According to ML-r²SCAN, KLi3TiO4 (P-1) has a hole mass of 7 m0.
According to ML-HSE06 on a learned potential's paths, Si migration by the vacancy mechanism in Fe2SiS4 (Pnma) (charge: 2, path: the easiest) has an E_mig of 1.1 eV.
At the ML-HSE06 + spin-orbit coupling level, an InₓGa₁₋ₓP (x = 0.8125)/AlSb heterostructure, strained to InAs (001) (remark: this method failed a lab check) shows a conduction band discontinuity ΔEc (positive if higher in the second layer) of 0.9 eV.
According to ML-r²SCAN, a Ca₂(O₂)Br₂(001) slab (C2/m) has a VBM depth below vacuum of 7.5 eV.